Machine-learning estimates, not calculations

Compound & Theory & Remark & Work of separation W$_{sep}$ [J/m^2] \\
\hline
YIr$_2$(110) (Fd-3m)/BaO$_2$(001) (I4/mmm) & estimated r2SCAN+rVV10 & this method failed a lab check: work of separation & 3.25 \\
Na(110) on AlN(11−20) (wurtzite structure) & estimated r2SCAN+rVV10 & this method failed its lab check & 0.82 \\
HgF$_2$(100) (Fm-3m)/K$_2$MgH$_4$(001) (I4/mmm) & estimated r2SCAN+rVV10 & - & 0.91 \\
Cu(111) bonded to Hf-ended SrHfO$_3$(010) & estimated r2SCAN+rVV10 & this method failed a lab check: a work of adhesion's change between two substrates & 1.18 \\
Re(0001) on SrF2(111) (fluorite structure) & estimated r2SCAN+rVV10 & this method failed a lab check: a work of adhesion's change between two substrates & 0.47 \\
ZnAl$_2$O$_4$(110) (Fd-3m)/TiPtGe(110) (F-43m) & estimated r2SCAN+rVV10 & - & 2.25 \\
Sn(100) on La2SiO5(−101) (X1 oxyorthosilicate structure) & estimated r2SCAN+rVV10 & this method failed a lab check: a work of adhesion's change between two substrates & 0.52 \\
ZrCoBi(110) (F-43m)/CuGaS$_2$(110) (I-42d) & estimated r2SCAN+rVV10 & - & 1.38 \\
Pm-3m HfRu(100) on Cmcm NiB(010) & estimated r2SCAN+rVV10 & - & 4.2 \\
RbTmS$_2$(0001) (R-3m)/RbHoS$_2$(0001) (R-3m) & estimated r2SCAN+rVV10 & - & 1.29 \\
PtSi(100) (Pnma)/CoSn$_2$(110) (I4/mcm) & estimated r2SCAN+rVV10 & - & 2.49 \\
P6322 Ni3N(0001) on Fm-3m BaS(100) & estimated r2SCAN+rVV10 & this method failed a lab check: work of separation & 1.27 \\
Ti$_2$Se(100) (Pnnm)/Fe$_3$Al(111) (Fm-3m) & estimated r2SCAN+rVV10 & - & 3.46 \\
InSb(110) (F-43m)/NaHoS$_2$(10-14) (R-3m) & estimated r2SCAN+rVV10 & - & 0.4 \\
NiAl(110) (Pm-3m)/CoGe$_2$(110) (Cmce) & estimated r2SCAN+rVV10 & - & 2.75 \\
Mo$_2$C(010) (Pbcn)/CoF$_2$(100) (P4$_2$/mnm) & estimated r2SCAN+rVV10 & this method failed a lab check: work of separation & 1.9 \\